Surrogate-model predictions

According to ML-estimated HSE06, the nearest-neighbour pair of Zr substituting for Hf and the I-on-O substitution in monoclinic HfO2 has a charge-conserving binding energy for I_O(-1) + Zr_Hf(0) → I_O–Zr_Hf(-1) of 0.39 eV.

According to ML-predicted HSE06, a copper interstitial beside an oxygen vacancy in corundum (Al2O3) (remark: shallow levels aren't counted) has a transition level above valence band (-1/-3) of 8.02 eV.